These calculated values have been blurred a little, so none is exact

ordered zinc-blende In0.5Ga0.5As, Ni_i migration, charge state +1, unpaired electrons: 1 by approximate DFT-r2SCAN (remark: The search reached its limit of time before it had tried every likely hop, so a lower path is likelier than usual) -> barrier to migration along the (0 0 1) plane 0.48 eV
beta-Ga2O3 (C2/m), C on O's site next to Ge on Ga's site by approximate DFT-HSE06 (remark: the host may rearrange around C_O–Ge_Ga(+7); C_O–Ge_Ga(+7) may not be converged; C_O–Ge_Ga(+5) may not be converged; the host may rearrange around C_O–Ge_Ga(+5)) -> trap level E_t − E_v (+7/+5) 1.19 eV
HfO2 (Pca21), Sc on Hf's site next to Ta on Hf's site by approximate DFT-HSE06 -> pairing energy (Sc_Hf⁻¹ + Ta_Hf⁰ -> (Sc_Hf–Ta_Hf)⁻¹, positive = bound) -0.14 eV
bixbyite yttrium oxide, K_i migration, charge state +1 by approximate DFT-r2SCAN -> ΔE_m for 3D migration 1.54 eV
corundum alumina, Cu_i migration, charge state +2, unpaired electrons: 1 by approximate DFT-r2SCAN -> ΔE_m for 3D migration 2.28 eV
cubic Sc2O3 (Ia-3), Mg on Sc's site next to Si on Sc's site by approximate DFT-HSE06 -> trap level E_t − E_v (+2/+1) 0.65 eV
hexagonal boron nitride, N-vacancy-assisted migration of N-site C, charge state 0 by approximate DFT-HSE06 -> ΔE_m for 3D migration 6.16 eV
zinc-blende cadmium telluride (#216), H_i-H_i complex by approximate DFT-HSE06 -> pairing energy (H_i⁻¹ + H_i⁺¹ -> (H_i–H_i)⁰, positive = bound) 2.76 eV